A fitted model's guesses for known or invented materials

When amorphous Ge29Ag11S60 is calculated with ML-r2SCAN+rVV10 (remark: a learned potential made the glass), the energy of formation is -0.22 eV atom⁻¹. We ran ML-r2SCAN+rVV10 on melt-quenched amorphous Mo₅₄Mg₄₆ (mass density 2.428 g cm⁻³) (remark: a learned potential made the glass) and found that its energy of formation is 0.45 eV atom⁻¹.